These calculated values have been blurred a little, so none is exact.

The electron barrier from the lower sheet into the upper for WSeTe/WTeS bilayer, according to approximate r²SCAN+rVV10 with HSE06 band edges, is about 1.5 eV.
Using approximate r²SCAN+rVV10 with HSE06 band edges, we find that the electron barrier from the lower sheet into the upper for Mo0.25W0.75S2/MoTe2 bilayer is about -0.25 eV.
The electron barrier from the lower sheet into the upper obtained with approximate r²SCAN+rVV10 with HSE06 band edges for LaOI/In2Se3-tet bilayer is about 1.86 eV.
The approximate r²SCAN+rVV10 with HSE06 band edges functional places the electron barrier from the lower sheet into the upper for WSeTe on Mo0.5W0.5Te2 at about 0.17 eV.
The entry for MoSSe/PtSSe bilayer records the approximate r²SCAN+rVV10 with HSE06 band edges electron barrier from the lower sheet into the upper as about 0.03 eV.
Entry for PbFI/BiClTe bilayer: approximate r²SCAN+rVV10 with HSE06 band edges electron barrier from the lower sheet into the upper = about 0.33 eV.
The electron barrier from the lower sheet into the upper obtained with approximate r²SCAN+rVV10 with HSE06 band edges for PtSeTe/WTeS bilayer is about 0.57 eV.
The approximate r²SCAN+rVV10 with HSE06 band edges prediction for the electron barrier from the lower sheet into the upper of PtSSe/MoSe2 bilayer is about 0.0 eV.
This section concerns Mo0.25W0.75Te2/ZrS2 bilayer (remark: unreliable, as it has next to no gap), whose electron barrier from the lower sheet into the upper in approximate r²SCAN+rVV10 with HSE06 band edges is about 1.36 eV.
Turning to SnS2/HfNI bilayer, the approximate r²SCAN+rVV10 with HSE06 band edges electron barrier from the lower sheet into the upper amounts to about -1.30 eV.
The approximate r²SCAN+rVV10 with HSE06 band edges result for the electron barrier from the lower sheet into the upper of ZrSSe on GaTe is about -1.2 eV.
For HfS2/SbI3 bilayer, the electron barrier from the lower sheet into the upper expected from approximate r²SCAN+rVV10 with HSE06 band edges is about -0.68 eV.
The approximate r²SCAN+rVV10 with HSE06 band edges result for the electron barrier from the lower sheet into the upper of WTeSe/HfSe2 bilayer is about 1.00 eV.
Method: approximate r²SCAN+rVV10 with HSE06 band edges; property: electron barrier from the lower sheet into the upper; structure: Mo0.5W0.5Se2 on CdI2; value: about -0.41 eV.
Approximate r²SCAN+rVV10 with HSE06 band edges electron barrier from the lower sheet into the upper for WSeTe/MgAl2Se4 bilayer: about 0.0 eV.
Using approximate r²SCAN+rVV10 with HSE06 band edges, we find that the electron barrier from the lower sheet into the upper for GeH/SiH bilayer is -0.42 eV.
Here the electron barrier from the lower sheet into the upper for InOCl on PdS2 is given by approximate r²SCAN+rVV10 with HSE06 band edges as -0.3 eV.
The short answer is that the approximate r²SCAN+rVV10 with HSE06 band edges electron barrier from the lower sheet into the upper for LaOBr/phosphorene bilayer is about 1.45 eV.
